Estimated by a model fitted to DFT

Crystal	Symmetry	Case	Functional	Migration barrier [eV]
diamond-cubic carbon	-	diffusion of C-site Fe via C vacancies, q = 0	estimated HSE	7.97
SiO2	P3221	Te migration by the interstitial mechanism, α-quartz, charge +2	estimated r²SCAN	0.55